Approximate values from a learned model for known or invented materials (not calculations)

We ran ML-r²SCAN+rVV10 on MgGaAsS in R3m and found that its compression modulus is 66 GPa. We ran ML-r2SCAN on RhCu4Ga5 intermetallic in P4/mmm and found that its compression modulus is 138 GPa.